Rough figures, taken from calculations and perturbed at random

approximate r2SCAN run on Al2O3 (space group C2/m), Ta migration by the interstitial mechanism, θ-phase, charge +5 (remark: r2SCAN's barrier changed by +0.77 eV from the smaller supercell to the larger, so it may not be converged in the cell's size; In r2SCAN a form with the displaced host atom further from the guest, or the host further rearranged, lies up to 0.3 eV below the lowest compact form; The r2SCAN search in 240 sites also met a path whose top is at only about 2.1 eV) finished: long-range migration barrier (along [0 1 0]) = 1.95 eV
approximate HSE06 run on monoclinic HfO2 (space group P21/c), Y on Hf's site next to interstitial F (remark: Y_Hf–F_i(+1) can rearrange into a lower defect; Y_Hf–F_i(+1) is lower with its parts further apart; the host may rearrange around Y_Hf–F_i(+1); a lower state of Y_Hf–F_i(+1) may be missing; Y_Hf–F_i(0) can rearrange into a lower defect; the host may rearrange around Y_Hf–F_i(0); Y_Hf–F_i can rearrange into a lower defect) finished: +1/0 ionization level above the VBM = 0.56 eV